{"compound": "P-4m2 HgCdTe2(100) [zincblende (110)] on I-42m Cu2CdSnTe4(101)", "method": "ML-r2SCAN+rVV10 with HSE06 band edges", "VBM of HgCdTe2 relative to Cu2CdSnTe4 [eV]": -0.17}